Estimates only: a machine-learned model predicted what each named method would give, and no value below is a calculation or measurement. Some random noise has been added.

Evaluating the separation energy per unit area (after relaxation, impurity kept on the side that minimizes the energy) for Al(111) bonded to calcium hexaboride-structured LaB$_{6}$(111) with Cr at 9.0 atoms per nm² in between (remark: this method has passed no lab check, and failed one on pairs that react) with estimated r2SCAN+rVV10 gives about 3.11 J m-2.
Using estimated HSE06, we find that the interstitial detachment energy (cost of moving the added interstitial far from the cluster, all species neutral) for an interstitial Hf atom added to the vacancy-centred P4V cluster in diamond-cubic germanium is 3.1 eV.
The estimated r2SCAN result for the interfacial work of separation of a layer of Sc(0001) on a substrate of B-terminated aluminium diboride-structured HfB$_{2}$(0001) with O at 1/4 monolayer coverage sandwiched between them (remark: not checked against measurements) is 6.6 J m-2.
What does estimated HSE06 give for the complex binding energy for neutral pair from neutral constituents (positive = bound) of the complex formed by a vacant fluorine site and bismuth replacing calcium in fluorite calcium fluoride? 0.0 eV.
Modelling the W(110)/Ta-terminated TaN(10$\bar{1}$2) (tungsten carbide type) junction incorporating 7.0e14 H atoms per square centimetre (remark: this method has passed no lab check, and failed one on pairs that react) with estimated r2SCAN+rVV10, one finds that the relaxed separation work is 3.61 J m-2.
Estimated r2SCAN predicts the segregation energy (negative when the best interface site is more stable than a site inside the semiconductor) for substitutional As on the Ge site at the interface between Ru (hcp) and Ge(001) (remark: an idealized interface) to be -1.38 eV.
Using estimated HSE06, we find that the binding energy (positive if they attract) (between neutral defects) for a B-site vacancy paired with B-site Ba in hexagonal boron nitride is 3.7 eV.
Next is Bi on O's site next to vanadium on Sn's site in alpha-SnO (P4/nmm), where estimated HSE06 puts the E_b (isolated defects minus complex) for neutral pair from neutral constituents at 0.4 eV.
The table lists the estimated HSE06 Eb for neutral defects (energy released on pairing) for Ni on Hf's site next to interstitial S in HfO2 (Pca21) as about 3.8 eV.
Note on an overlayer of Y(0001) on α-MoB-structured MoB(112) with 1.40 ML of C at the buried interface (remark: this method has passed no lab check, and failed one on pairs that react): relaxed work of separation (impurity left on the energetically preferred surface) with estimated r2SCAN+rVV10 is 2.3 J m-2.
The estimated r2SCAN result for the interfacial work of separation of the Au(111)/Nb-terminated aluminium diboride-structured NbB$_{2}$(0001) junction incorporating 6.0e14 F atoms per square centimetre (remark: not checked against measurements) is 1.2 J m-2.
When Al(111) on rock salt-structured HfC(110) with C at 1/4 monolayer coverage between them (remark: this method has passed no lab check, and failed one on pairs that react) is treated with estimated r2SCAN+rVV10, the relaxed work of separation (impurity left on the energetically preferred surface) is 3.0 J m-2.
[estimated r2SCAN] The work of separation (relaxed, with the impurity staying on whichever surface gives the lower energy) for a layer of Bi(0001) on a substrate of anti-rutile-structured Ti$_{2}$N(111) with Cl at 3.9 atoms per nm² sandwiched between them (remark: not checked against measurements) is 0.11 J m-2.
Result for the Pt (fcc)/SiGe(001) interface with a single Ga atom replacing Si (remark: an idealized interface), estimated r2SCAN level, solute segregation energy (energy with the dopant at its preferred interface site less that with it in the semiconductor): -0.2 eV.
